Estimates, from a fitted model

Columns: ML-estimated band gap [eV]; ML-estimated heat of formation [eV/atom]; ML-estimated modulus of rigidity [GPa]
Na2Si2Se5 (Pna2_1) | 3.01 -0.9 9.6
Cd2BAgSe4 | 1.75 -0.42 17.7
As2Se | 1.04 -0.09 21.5
Zn0.96Sn0.04S | 3.38 -1.0 31.4
Ni0.94Ca0.06As2O6 | 3.67 -1.5 84
TaCsSe2O7 | 4.50 -1.8 22.0
FeIn10Sb6Te7 | 0.60 -0.29 16.4
VHO2 | 1.52 -2.0 68
CuAs2Cr3Se2 (P-4m2) | 0.76 -0.40 32.6
K4.2Cr0.8TeO6 | 2.22 -1.9 24.7
Zn1.02Cu1.9776Si0.41Ag0.0824Ge0.57Se4 | 1.58 -0.46 27.9
Ta2BaO6 | 3.65 -3.2 77
Ca2NBr | 3.05 -1.7 40.9
RbHSe | 3.63 -0.8 6.6
CsIn3GeO7 | 3.50 -2.0 43.0
Mn0.09Zn0.91SiN2 | 4.04 -1.0 113
Ta2BaP2O11 | 4.03 -3.0 54
Ca2AsNO3 | 3.92 -2.2 41.1
F2 (P6_3/mmc) | 6.33 -0.22 3.49
NdTm3O6 (P21/m) | 5.19 -3.9 73
In4CdAs4S | 0.59 -0.37 25.2
BiI0.08Br0.92O | 2.35 -1.2 21.8
MoTmO4Br | 2.79 -2.6 26.7
La0.6Y0.4LuO3 | 5.66 -3.9 78
BPSe0.08S3.92 | 3.06 -0.40 9.0
Sm2NiO4 | 3.40 -3.0 73
ZnGeSe | 1.30 -0.44 31.7
K0.24Tl2.76CS3 | 2.12 -0.27 7.2
CsHf1.02W0.98O6 | 3.59 -2.8 53
Sr0.3Tl2SiHg0.7S4 | 2.31 -0.68 12.2
Sr2Cr0.98Ti0.02ReO6 | 0.16 -2.6 82
Rb2HClO | 5.16 -1.7 8.0